{"compound": "PbZr₀.₇₅Ti₀.₂₅O₃–SrZr₀.₇₅Hf₀.₂₅O₃ heterointerface on LaInO₃(001)", "method": "an ML model of a dielectric-dependent hybrid+SOC", "remark": "this method failed a lab check", "conduction band offset ΔE_c (positive if lower in the first layer) [eV]": 1.5}
{"compound": "Ca₀.₅Pb₀.₅HfO₃–BaHf₀.₇₅Ti₀.₂₅O₃ heterointerface on KTaO₃(001)", "method": "an ML model of a dielectric-dependent hybrid+SOC", "remark": "this method failed a lab check", "conduction band offset ΔE_c (positive if lower in the first layer) [eV]": -1.2}
{"compound": "NaTa0.75Nb0.25O3/SrZr0.5Hf0.5O3 on SrTiO3(001)", "method": "an ML model of a dielectric-dependent hybrid+SOC", "remark": "this method failed a lab check", "conduction band offset ΔE_c (positive if lower in the first layer) [eV]": 1.9}
{"compound": "La0.5Y0.5LuO3/Sr0.5Pb0.5ZrO3 on KTaO3(001)", "method": "an ML model of a dielectric-dependent hybrid+SOC", "remark": "this method failed a lab check", "conduction band offset ΔE_c (positive if lower in the first layer) [eV]": -2.1}
{"compound": "β-Al1.5Ga0.5O3/β-Al0.75In0.5Ga0.75O3 on β-Al1.25Ga0.75O3(001)", "method": "an ML model of a dielectric-dependent hybrid+SOC", "remark": "this method failed a lab check", "conduction band offset ΔE_c (positive if lower in the first layer) [eV]": -1.5}
{"compound": "LaGaO₃–BiScO₃ heterointerface on La₀.₅Bi₀.₅AlO₃(001)", "method": "an ML model of a dielectric-dependent hybrid+SOC", "remark": "this method failed a lab check", "conduction band offset ΔE_c (positive if lower in the first layer) [eV]": -1.1}
{"compound": "Sr₀.₅Ca₀.₅TiO₃–PbSn₀.₅Ti₀.₅O₃ heterointerface on YScO₃(001)", "method": "an ML model of a dielectric-dependent hybrid+SOC", "remark": "this method failed a lab check", "conduction band offset ΔE_c (positive if lower in the first layer) [eV]": 0.2}
{"compound": "BiGaO₃–BaHf₀.₇₅Sn₀.₂₅O₃ heterointerface on SrZrO₃(001)", "method": "an ML model of a dielectric-dependent hybrid+SOC", "remark": "this method failed a lab check", "conduction band offset ΔE_c (positive if lower in the first layer) [eV]": 2.3}